Rough figures, taken from calculations and perturbed at random

According to approximate HSE06, fluorine substituting for oxygen paired with an oxygen vacancy in alpha-Al2O3 in R-3c has a fixed-charge binding energy (q = 0) of 1.02 eV.
At the approximate HSE06 level, Si on Ga's site next to Si on Ga's site in zinc-blende GaP shows a E_B (neutral) of -0.33 eV.
At the approximate HSE06 level, a single Y atom replacing Hf and Ba at a site normally held by Hf on neighbouring sites in monoclinic HfO2 in P21/c shows an energy gain upon Ba_Hf(-2) + Y_Hf(-1) → Ba_Hf–Y_Hf(-3) of -0.57 eV.
At the approximate r2SCAN level, Sn atom at an interstitial site with charge +4 in anatase TiO2 (remark: In r2SCAN a form with the displaced host atom further from the guest, or the host further rearranged, lies up to 0.2 eV below the lowest compact form) shows a migration barrier (in all three dimensions) of 1.91 eV.
At the approximate HSE06 level, substitutional Be on the Si sublattice next to an O atom at an interstitial site in 4H-SiC in P63mc (remark: Be_Si–O_i can rearrange into a lower defect) shows an energy of the 0/-1 transition above the valence band top of 1.54 eV.
According to approximate r2SCAN, titanium migration by the interstitial mechanism in WSe2 in P63/mmc (bulk 2H, charge +2, unpaired electrons: 2) (remark: r2SCAN's barrier changed by -0.13 eV from the smaller supercell to the larger, so it may not be converged in the cell's size) has a kinetic barrier to long-range diffusion (within the (0 0 1) plane) of 0.61 eV.
According to approximate HSE06, a nearest-neighbor pair of Ge replacing a Ga atom and a C atom occupying an O site in β-Ga2O3 has a binding energy for C_O(0) + Ge_Ga(+1) → C_O–Ge_Ga(+1) of 0.37 eV.
According to approximate HSE06, O on N's site next to Zr on Al's site in wurtzite AlN in P63mc has a location of ε(0/-1) above the valence band edge of 4.17 eV.
According to approximate HSE06, the nearest-neighbour configuration of the O-on-S substitution and the N_S substitutional defect in 2H-WS2 in P63/mmc has a Fermi-level-dependent binding energy at mid-gap of 0.33 eV.
At the approximate HSE06 level, the C_O substitutional defect as a nearest neighbour of F at a site normally held by O in α-quartz SiO2 (remark: the host may rearrange around C_O–F_O(+3); C_O–F_O(+3) may not be converged) shows a complex binding energy for total charge +3 of -1.03 eV.
At the approximate HSE06 level, substitutional B on the Si sublattice next to a F_i interstitial in diamond cubic Si in Fd-3m shows a binding energy for all-neutral constituents of 1.56 eV.
At the approximate HSE06 level, a silicon vacancy beside a missing oxygen atom in zircon-type ZrSiO4 (remark: the host may rearrange around v_O–v_Si(+1); v_O–v_Si can rearrange into a lower defect; the host may rearrange around v_Si(-1); v_Si can rearrange into a lower defect) shows an energy lowering upon pairing, v_O(+2) + v_Si(-1) → v_O–v_Si(+1) of 4.5 eV.
At the approximate HSE06 level, Ge on C's site next to O on C's site in diamond shows a transition level above valence band (+2/+1) of 0.13 eV.
At the approximate HSE06 level, the Na_Cd-P_Te pair in zinc-blende CdTe in F-43m shows a pair binding energy for a Fermi level at the conduction band's bottom of -0.36 eV.
According to approximate HSE06, Si on the In sublattice immediately neighbouring Sn at a site normally held by In in zinc-blende InP has a binding energy when E_F lies at mid-gap of -0.31 eV.
According to approximate HSE06, In in place of one Zn atom beside Ag on the Zn site in wurtzite ZnO has a defect-pair binding energy for Ag_Zn(0) + In_Zn(+1) → Ag_Zn–In_Zn(+1) of 0.76 eV.
According to approximate HSE06, N on O's site next to Sn on Ga's site in crystalline InGaZnO4, with Ga and Zn ordered in rows has an energy of the +1/0 transition below the conduction band bottom of 1.78 eV.
At the approximate HSE06 level, Hf on La's site next to Si on La's site in hexagonal La2O3 (remark: the host may rearrange around Hf_La–Si_La(0); a level of Hf_La(0) may be missing) shows a E_B (neutral) of 1.21 eV.
At the approximate HSE06 level, the +3 state of B on interstitial sites in YF3 in Pnma (orthorhombic) shows a long-range migration barrier (along [0 1 0]) of 1.53 eV.
At the approximate r2SCAN level, Al(Zn) diffusing via V(Zn), q = -1 in ZnS (zinc-blende) shows a migration barrier (in all three dimensions) of 1.65 eV.
According to approximate HSE06, a single Sn atom replacing In and a single O interstitial on neighbouring sites in bixbyite In2O3 in Ia-3 has a binding energy for Sn_In(+1) + O_i(-2) → Sn_In–O_i(-1) of 0.62 eV.
According to approximate r2SCAN, Hf on interstitial sites [+3] in SrTiO3 (tetragonal, unpaired electrons: 1) has a migration barrier (in all three dimensions) of 3.12 eV.
According to approximate HSE06, P on Si's site next to Si on N's site in β-Si3N4 in P63/m (remark: P_Si–Si_N(-2) can rearrange into a lower defect; P_Si–Si_N can rearrange into a lower defect) has a reaction energy gain for P_Si(-1) + Si_N(-1) → P_Si–Si_N(-2) of 3.53 eV.
At the approximate r2SCAN level, interstitial In diffusion in Sc2O3 in Ia-3 (bixbyite, charge +3) shows a migration barrier (in all three dimensions) of 1.53 eV.
According to approximate HSE06, a single N vacancy with S occupying one N site as its nearest neighbour in wurtzite GaN in P63mc has a binding energy for E_F pinned at mid-gap of -0.08 eV.
According to approximate HSE06, a complex of substitutional Ga on the As sublattice and N replacing an As atom in zinc-blende GaAs in F-43m has a charge-conserving binding energy for Ga_As(+1) + N_As(0) → Ga_As–N_As(+1) of 0.24 eV.
At the approximate HSE06 level, Ga on Zr's site next to Ge on Zr's site in monoclinic ZrO2 (remark: the host may rearrange around Ga_Zr–Ge_Zr(+1)) shows a charge transition level (+1/0) below the conduction band minimum of 4.87 eV.
At the approximate HSE06 level, the C_Si substitutional defect in the first coordination shell of a single B atom replacing Si in zinc-blende SiGe in F-43m (an ordered alloy) (remark: B_Si–C_Si(-1) can rearrange into a lower defect; B_Si(-1) can rearrange into a lower defect; C_Si(0) can rearrange into a lower defect) shows a E_B (neutral) of 0.06 eV.
At the approximate HSE06 level, mobile interstitial P, q = +1 in BAs in F-43m (zinc-blende) shows a long-range migration barrier (in all three dimensions) of 1.46 eV.
According to approximate r2SCAN, Ti atom at an interstitial site [+4] in rutile SnO2 (remark: The lowest form's or the saddle's largest moves, in the smaller cell and then in HSE06, add up to over 0.8 Å, so HSE06's value is less sure) has an activation energy for migration (along [0 0 1]) of 0.68 eV.
At the approximate HSE06 level, La on Hf's site next to N on O's site in HfSiO4 in I41/amd (remark: La_Hf–N_O(+1) has rearranged away from the named sites; the host may rearrange around La_Hf–N_O(+1)) shows a +1/0 level below the conduction band minimum of 5.53 eV.
According to approximate r2SCAN, the +1 state of the interstitial Mo atom in Ge in Fd-3m (diamond-cubic, unpaired electrons: 1) (remark: The search reached its limit of time before it had tried every likely hop, so a lower path is likelier than usual; The program warned of excitonic_instability at the lowest form or on the highest hop, so an electronic state may not be the lowest; If the spin changes on the way, to 3 unpaired electrons, the barrier in r2SCAN could be as low as 0.68 eV; If the spin changes on the way, to 5 unpaired electrons, the barrier in r2SCAN in the smaller cell could be as low as 0.83 eV) has a diffusion barrier (in all three dimensions) of 0.95 eV.